ML-r²SCAN+U and HSE06 gives HfMnF6 in Fm-3m an electronic part of the relative permittivity (ε_el) of 1.95.
ML-r2SCAN meta-GGA predicts that Cs2SnCl6 in Fm-3m has a clamped-ion permittivity ε_∞ computed with the r2SCAN functional of 2.78.
ML-r2SCAN meta-GGA predicts that C16H12O in P-1 has an electronic part of the relative permittivity (ε_el) of 3.21.
ML-r2SCAN meta-GGA gives InAlTe3 in Cc a clamped-ion permittivity ε_∞ computed with the r2SCAN functional of 8.2.
ML-r2SCAN meta-GGA gives Pr2Mn2O3Se2 in I4/mmm a clamped-ion permittivity ε_∞ computed with the r2SCAN functional of 6.36.
ML-r2SCAN meta-GGA predicts that Y12Bi3CuO28 in C2/m has a clamped-ion permittivity ε_∞ computed with the r2SCAN functional of 4.96.
ML-HSE06 hybrid DFT gives RbBaTaS4 in Pnma an electronic part of the relative permittivity (ε_el) of 4.11.
ML-r²SCAN and r²SCAN+rVV10 gives Ba4CaTe5 in R-3m an electronic part of the relative permittivity (ε_el) of 5.53.
ML-r2SCAN meta-GGA predicts that GaInAl2O6 in Pmc21 has a clamped-ion permittivity ε_∞ computed with the r2SCAN functional of 3.67.
ML-HSE06 hybrid DFT predicts that H22C24N3O4F7 in C2/m has an electronic part of the relative permittivity (ε_el) of 2.52.
ML-HSE06 hybrid DFT predicts that HfTiCr3N4O18 in Imm2 has an electronic part of the relative permittivity (ε_el) of 3.51.
ML-HSE06 hybrid DFT gives RbCrMo2O8 in P-3m1 an electronic part of the relative permittivity (ε_el) of 3.13.